Machine-learning estimates, not calculations

Compound; Space group; System; Functional; Remark; Result
m-ZrO₂; -; iron interstitial adjacent to substitutional zinc on the zirconium site; surrogate HSE06; shallow levels aren't counted; transition level ε(1-/0) measured from the VBM 2.9 eV
theta-Al2O3; C2/m; Si on Al's site next to interstitial Co; ML-estimated HSE06; shallow levels aren't counted; transition level ε(2+/3+) measured from the VBM 1.78 eV
MgO; -; oxygen antisite on the magnesium site adjacent to substitutional boron on the magnesium site; ML-predicted HSE06; shallow levels aren't counted; transition level ε(0/1+) measured from the VBM 4.09 eV
ZnO; -; zinc self-interstitial adjacent to substitutional tantalum on the zinc site; estimated HSE06; shallow levels aren't counted; transition level ε(2+/3+) measured from the VBM 1.93 eV
2H-WSe₂; -; chlorine interstitial adjacent to substitutional zinc on the tungsten site; surrogate HSE06; shallow levels aren't counted; transition level ε(1-/0) measured from the VBM 0.36 eV
alpha-quartz GeO₂; -; substitutional strontium on the germanium site adjacent to substitutional iron on the germanium site; estimated HSE06; shallow levels aren't counted; transition level ε(1-/0) measured from the VBM 2.39 eV
quartz (SiO₂); P3₂21; vacant silicon site adjacent to substitutional aluminum on the silicon site; ML-predicted HSE06; shallow levels aren't counted; transition level ε(4-/3-) measured from the VBM 6.11 eV
C; Fd3̄m; chlorine interstitial adjacent to a substitutional germanium dopant; surrogate HSE06; shallow levels aren't counted; transition level ε(1-/0) measured from the VBM 4.17 eV
3C-SiC; F4̄3m; chlorine interstitial adjacent to substitutional beryllium on the silicon site; ML-HSE06; shallow levels aren't counted; transition level ε(0/1+) measured from the VBM 0.32 eV
monoclinic HfO₂; P2₁/c; substitutional tin on the hafnium site adjacent to substitutional potassium on the hafnium site; ML-predicted HSE06; shallow levels aren't counted; transition level ε(1-/0) measured from the VBM 1.07 eV
GaAs; -; substitutional tin on the gallium site adjacent to substitutional fluorine on the arsenic site; ML-predicted HSE06; shallow levels aren't counted; transition level ε(1+/3+) measured from the VBM 0.05 eV
AlN; -; substitutional carbon on the aluminum site adjacent to substitutional beryllium on the aluminum site; ML-HSE06; shallow levels aren't counted; transition level ε(0/1+) measured from the VBM 1.04 eV
wurtzite GaN; P63mc; O on N's site next to P on Ga's site; ML-predicted HSE06; shallow levels aren't counted; transition level ε(1+/3+) measured from the VBM 1.81 eV
Si; -; chlorine interstitial adjacent to a carbon interstitial; estimated HSE06; shallow levels aren't counted; transition level ε(1-/0) measured from the VBM 0.99 eV
InGaZnO4; P2/m; Cd on Ga's site next to S on O's site, an ordered alloy; ML-HSE06; shallow levels aren't counted; transition level ε(1-/1+) measured from the VBM 1.57 eV
hexagonal BN; -; substitutional germanium on the boron site adjacent to a boron antisite on the nitrogen site; ML-HSE06; shallow levels aren't counted; transition level ε(1-/0) measured from the VBM 3.13 eV
HfSiO4; I41/amd; In on Si's site next to La on Hf's site; surrogate HSE06; shallow levels aren't counted; transition level ε(2-/1-) measured from the VBM 1.27 eV
beta-Ga₂O₃; -; nitrogen interstitial adjacent to substitutional tin on the gallium site; ML-predicted HSE06; shallow levels aren't counted; transition level ε(2+/3+) measured from the VBM 0.86 eV